Surrogate-model predictions for materials that may not exist (not first-principles results)

Task: estimate the ML-DFT-r2SCAN result for paired Ba-on-La and La-on-Ba antisites in BaLa2O4 (Pnma, #62) (charge: 0).
Answer: energy to exchange two nearby atoms 1.11 eV

Task: estimate the ML-DFT-r2SCAN result for paired Mg-on-W and W-on-Mg antisites in MgWO3 (Cmcm, #63) (charge: 0).
Answer: energy to exchange two nearby atoms 2.55 eV

Task: estimate the ML-r2SCAN+U result for Sn and V on each other's sites in Sn2VO6 (P42/mnm) (charge: 0).
Answer: energy to exchange two nearby atoms 0.20 eV

Task: estimate the ML-DFT-r2SCAN result for Mn and V on each other's sites in VMnAl (P4/nmm) (charge: 0).
Answer: energy to exchange two nearby atoms 0.26 eV

Q: What does ML-DFT-r2SCAN give for paired Pt-on-Sb and Sb-on-Pt antisites in SbAsPt2 (P3_221, #154) (charge: 0)?
A: The energy to exchange two nearby atoms is 2.49 eV.

Q: What does ML-DFT-r2SCAN give for paired Lu-on-Y and Y-on-Lu antisites in LuY3O6 (C2, #5) (charge: 0)?
A: The energy to exchange two nearby atoms is -0.01 eV.

Q: What does ML-DFT-r2SCAN give for paired Ba-on-S and S-on-Ba antisites in Ba3SnSeS3 (R3m, #160) (charge: 0)?
A: The energy to exchange two nearby atoms is 6.06 eV.

Q: What does ML-DFT-r2SCAN give for As and V on each other's sites in VAs (I41md) (charge: 0)?
A: The energy to exchange two nearby atoms is 6.08 eV.